Br6 Ca3 Cl2 Cu8 O16 Sr9 (R-3) by ML-r²SCAN (remark: without LO-TO splitting) => highest-frequency Γ mode without LO–TO splitting 632 cm^-1
As4 Bi9 O18 S3 Sc3 (P-1) by ML-r2SCAN+rVV10 (remark: without LO-TO splitting) => highest-frequency Γ mode without LO–TO splitting 777 cm^-1
N2 Sr1 Zr1 (R-3m) by ML-r2SCANh (remark: without LO-TO splitting) => highest-frequency Γ mode without LO–TO splitting 603 cm^-1
NaAgIn2O4 (P63/mmc) by ML-r2SCAN+U (remark: without LO-TO splitting) => highest-frequency Γ mode without LO–TO splitting 625 cm^-1
As4 Mn1 S7 (P2_1/m) by ML-r2SCAN+rVV10 (remark: without LO-TO splitting) => highest-frequency Γ mode without LO–TO splitting 381 cm^-1
Be4 Te5 Zn1 (Cmc2_1) by ML-r²SCAN (remark: without LO-TO splitting) => highest-frequency Γ mode without LO–TO splitting 518 cm^-1
Au15 P3 Tc2 Zn3 (P4/mmm) by ML-r²SCAN (remark: without LO-TO splitting) => highest-frequency Γ mode without LO–TO splitting 320 cm^-1
Mn1 N2 Zr1 (R-3m) by ML-HSE06 (remark: without LO-TO splitting) => highest-frequency Γ mode without LO–TO splitting 630 cm^-1
Al1 In1 Te4 Zn1 (P2_1/c) by ML-r2SCAN+rVV10 (remark: without LO-TO splitting) => highest-frequency Γ mode without LO–TO splitting 333 cm^-1
Be2 La6 S14 Sc1 Y1 (P-1) by ML-r²SCAN (remark: without LO-TO splitting) => highest-frequency Γ mode without LO–TO splitting 527 cm^-1
Li3UN3 (Pm-3m) by ML-r²SCAN (remark: without LO-TO splitting) => highest-frequency Γ mode without LO–TO splitting 552 cm^-1
Li2SeO4 (P4122) by ML-r²SCAN (remark: without LO-TO splitting) => highest-frequency Γ mode without LO–TO splitting 872 cm^-1
N1 Se4 Sr1 V3 (Amm2) by ML-r²SCAN (remark: without LO-TO splitting) => highest-frequency Γ mode without LO–TO splitting 657 cm^-1
K3PaNp2O9 (C2) by ML-r2SCAN+U (remark: without LO-TO splitting) => highest-frequency Γ mode without LO–TO splitting 733 cm^-1
C1 P1 V3 (Pm-3m) by ML-r²SCAN (remark: without LO-TO splitting) => highest-frequency Γ mode without LO–TO splitting 676 cm^-1
Ca2 Se3 Sr1 (P-3m1) by ML-r2SCAN+rVV10 (remark: without LO-TO splitting) => highest-frequency Γ mode without LO–TO splitting 249 cm^-1
Ba3Bi14S24 (C2) by ML-HSE06 (remark: without LO-TO splitting) => highest-frequency Γ mode without LO–TO splitting 321 cm^-1
Ga1 N3 Zr4 (P6_3/mmc) by ML-r²SCAN (remark: without LO-TO splitting) => highest-frequency Γ mode without LO–TO splitting 542 cm^-1
Sr2GeO4 (Fddd) by ML-r²SCAN (remark: without LO-TO splitting) => highest-frequency Γ mode without LO–TO splitting 754 cm^-1
Cs4Mg2CdBi2Cl2O7 (C2/m) by ML-r2SCAN+rVV10 (remark: without LO-TO splitting) => highest-frequency Γ mode without LO–TO splitting 667 cm^-1
Ag3 Ge1 In1 O5 (P4/nmm) by ML-r²SCAN (remark: without LO-TO splitting) => highest-frequency Γ mode without LO–TO splitting 783 cm^-1
I3 Tl1 (Pnma) by ML-r2SCAN+rVV10 (remark: without LO-TO splitting) => highest-frequency Γ mode without LO–TO splitting 148 cm^-1
Ca1 Ga1 O8 Ru1 W1 (P-42_1m) by ML-r²SCAN (remark: without LO-TO splitting) => highest-frequency Γ mode without LO–TO splitting 858 cm^-1
Ru4 Si1 V3 (I4mm) by ML-r²SCAN (remark: without LO-TO splitting) => highest-frequency Γ mode without LO–TO splitting 335 cm^-1
C7 In1 S19 Y28 (C2/m) by ML-r2SCAN+rVV10 (remark: without LO-TO splitting) => highest-frequency Γ mode without LO–TO splitting 484 cm^-1
EuHf2ScCu8Te11 (R3) by ML-r²SCAN (remark: without LO-TO splitting) => highest-frequency Γ mode without LO–TO splitting 213 cm^-1
Cd2 Mg3 Te8 Zn3 (Pmn2_1) by ML-r2SCAN+rVV10 (remark: without LO-TO splitting) => highest-frequency Γ mode without LO–TO splitting 275 cm^-1
Si1 Zn2 (Fm-3m) by ML-HSEsol (remark: without LO-TO splitting) => highest-frequency Γ mode without LO–TO splitting 245 cm^-1
γ-Li2BeSiO4 by ML-r²SCAN (remark: without LO-TO splitting) => highest-frequency Γ mode without LO–TO splitting 1014 cm^-1
H8 O8 P2 S2 (P2_1/c) by ML-r2SCAN+rVV10 (remark: without LO-TO splitting) => highest-frequency Γ mode without LO–TO splitting 3265 cm^-1
Bi6 La2 S7 Te5 (Cmcm) by ML-r²SCAN (remark: without LO-TO splitting) => highest-frequency Γ mode without LO–TO splitting 278 cm^-1
Ba2 Fe4 O16 V7 (P4mm) by ML-r2SCAN+U (remark: without LO-TO splitting) => highest-frequency Γ mode without LO–TO splitting 675 cm^-1